Surrogate-model predictions

1. Ag3Sn (100)/RuAl2 (111) junction: estimated r²SCAN+rVV10 (remark: this method failed a lab check: work of separation) separation work 2.08 J/m^2
2. iron (110)/dimolybdenum carbide (101) junction: estimated r²SCAN+rVV10 separation work 4.27 J/m^2
3. titanium nitride (001)/B-terminated magnesium diboride (10−14) (aluminium diboride type) interface: estimated r²SCAN+rVV10 (remark: this method has passed no lab check, and failed one on pairs that react) ideal work of separation (W_sep) 1.08 J/m^2
4. beryllium (0001)/yttrium orthovanadate (100) (zircon type) interface: estimated r²SCAN+rVV10 (remark: this method failed a lab check: a work of adhesion's change between two substrates) ideal work of separation (W_sep) 0.7 J/m^2
5. tantalum (100)/Nb3S4 (10-10) junction: estimated r²SCAN+rVV10 separation work 3.04 J/m^2
6. aluminum (100)/scandium(III) telluride (001) junction: estimated r²SCAN+rVV10 (remark: this method failed a lab check: work of separation) separation work 0.63 J/m^2
7. nickel (111)/SrMg2As2 (0001) junction: estimated r²SCAN+rVV10 (remark: this method failed a lab check: work of separation) separation work 1.66 J/m^2
8. iridium (001)/Ca-terminated calcium zirconate (010) (orthorhombic perovskite type) interface: estimated r²SCAN+rVV10 (remark: this method failed a lab check: a work of adhesion's change between two substrates) ideal work of separation (W_sep) 1.49 J/m^2
9. tantalum trisulfide (10-1)/zirconium monotelluride (10-11) junction: estimated r²SCAN+rVV10 separation work 1.43 J/m^2
10. c-BN (110)/zinc aluminum telluride (100) junction: estimated r²SCAN+rVV10 separation work 0.2 J/m^2
11. dihafnium sulfide (0001)/monoclinic bismuth vanadate (11-1) junction: estimated r²SCAN+rVV10 (remark: this method failed a lab check: work of separation) separation work 3.46 J/m^2
12. R-3c Ti2O3(0001) on Cmcm ZrSi2(010): estimated r²SCAN+rVV10 separation work 2.54 J/m^2